Estimates, from a fitted model

For each compound: ML-estimated band gap [electron volts]; ML-estimated Young's modulus [GPa]; ML-estimated formation enthalpy [eV/atom]
S0.5Au0.5In5Te8: 0.76 34.5 -0.37
SnS0.4Te0.6 [Fm-3m]: 0.34 60 -0.34
potassium neodymium tin sulfide KNdSnS4: 2.54 36.0 -1.5
cesium indium chromium oxide CsIn0.4Cr1.6O6: 2.25 31.5 -1.9
Tl2InP2S7: 2.41 29.7 -0.50
Ni2MoSeS7: 1.04 57 -0.45
K2ZnTe1.8S0.2: 2.82 23.8 -1.0
bismuth molybdenum oxide Bi6MoO12: 2.69 78 -1.4
HgCr2S0.1Se3.9: 0.73 66 -0.61
In0.88Ga0.12N: 1.15 156 -0.15
Ba2Mg15Te13Se4: 2.96 37.8 -1.3
Ba0.9Sr0.1F2: 10.28 66 -4.2
sodium indium scandium oxide NaIn0.9Sc0.1O2: 3.94 143 -2.0
Ga2Ag2SeS3: 2.44 54 -0.60
Eu(ScS2)2: 1.70 100 -2.3
H5CN3: 5.98 22.3 -0.13
ordered MnSe0.5S0.5: 2.92 45.3 -0.9
Na13As3Pt2Se4S12: 1.88 32.8 -0.9
EuAl2Ge4Ir4: 0.36 181 -0.69
aluminum palladium bromide AlPdBr4: 2.69 16.6 -1.0
RbBSe2 [R-3c]: 2.77 15.0 -0.75
Cs2Cu3O(SO4)3: 2.72 46.1 -1.6
CsTm2Ag3Te5: 1.28 44.1 -1.0
Cu2Ga2SeO3: 1.62 94 -1.3
Se0.12Te0.88: 0.50 41.4 -0.03
Sb4PbO11: 3.42 159 -1.5
SrLi2Sn0.98Ge0.02Se4: 2.23 42.3 -1.3
Na1.96H0.04S2O7: 7.22 41.3 -1.8
cesium sodium gadolinium iodide Cs2NaGdI6: 3.40 16.6 -1.7
iridium tin calcium selenide Ir2Sn0.97Ca0.03Se5: 0.81 83 -0.45
InSb0.02As0.98: 0.37 70 -0.29
calcium bismuth thallium telluride Ca3Bi1.9Tl0.1Te6: 0.64 49.8 -1.0